# A fitted model's guesses for real and hypothetical materials (not first-principles results)

With ML-r2SCAN+U, we obtain for monoclinic Ca2LiNa3Ba2F12 in P2_1/c a transverse sound speed of 2.6 km/s.
Calculations on Eu8Mo2As4O5 in I4/mmm with ML-r2SCAN yield a transverse sound speed of 2.2 km/s.
With ML-r2SCAN, we obtain for orthorhombic Pd2AuTi3 in Pmmm a transverse sound speed of 2.6 km/s.
Calculations on orthorhombic FeMn2Zr3GeN3 in Cmmm with ML-r2SCAN yield a transverse sound speed of 3.9 km/s.